# Learned estimates of DFT results (not simulated directly)

Calculations on glassy Si0.48Y0.33La0.13Ti0.06O1.77 with ML-HSE (remark: a learned potential made the glass) yield a predicted gap with tail states of 5.00 eV.

Calculations on glassy strontium silicon titanium oxynitride (Si/(Sr+Si+Ti) = 0.32, Ti/(Sr+Si+Ti) = 0.26, N/(N+O) = 0.29) with ML-HSE (remark: a learned potential made the glass) yield a predicted gap with tail states of 3.57 eV.

With ML-HSE, we obtain for amorphous Ge32Sb8S60 (remark: a learned potential made the glass) a predicted gap without tail states of 2.60 eV.

With ML-HSE, we obtain for glassy Se0.65Ge0.35 (remark: a learned potential made the glass) a predicted gap without tail states of 2.14 eV.

Calculations on amorphous Ga13Si16S44Se27 with ML-r²SCAN+D3 (remark: a learned potential made the glass) yield a predicted gap without tail states of 2.07 eV.

With ML-HSE, we obtain for glassy Al0.52Ta0.23La0.16Si0.09O1.78 (remark: a learned potential made the glass) a predicted gap with tail states of 5.25 eV.

With ML-r²SCAN, we obtain for amorphous La57S43 oxynitride with 27% N (remark: a learned potential made the glass) a predicted gap with tail states of 3.03 eV.

With ML-r²SCAN, we obtain for glassy silicon aluminum strontium oxynitride (Al/(Si+Al+Sr) = 0.33, Sr/(Si+Al+Sr) = 0.2, N/(N+O) = 0.13) (remark: a learned potential made the glass) a predicted gap with tail states of 3.64 eV.